Estimates, from a fitted model

Columns: ML-estimated ΔH_f [eV/atom]; ML-estimated linear coefficient of thermal expansion [ppm/°C]
Tl5Fe3AgS6: -0.42 16.6
NiPtO2 (Pmna): -0.89 7.1
PBr4: -0.44 34.9
YbAs2: -0.95 13.2
CeTl2: -0.43 19.4
Gd0.15Sc1.85Se3: -1.91 11.8
Ca2TiGeO6: -3.04 10.9
RbPt: -0.11 30.0
HoSb3: -0.63 14.7
Al2SiTe5 (Pnnm): -0.45 14.2
Rb3Lu2Mn3Cr3F24: -3.31 13.8
Na2ZnF4 (R-3): -2.88 21.3
Tl(KS)2 (I4/mmm): -0.96 26.9
CuI2: -0.23 23.0
Sm13Gd3O24 (C2): -3.78 9.5
SbTa11: -0.10 7.2
Ba5P4H22O26: -1.90 22.6
CaFeSiO4F: -2.93 9.0
SFe2: -0.32 15.2
K2RuF6: -2.57 26.0
La2Pt2O7: -2.19 7.8
Fe2ZnSe4: -0.51 12.8
Mo0.72W0.28Te2: -0.26 8.4
YC6: -0.08 7.2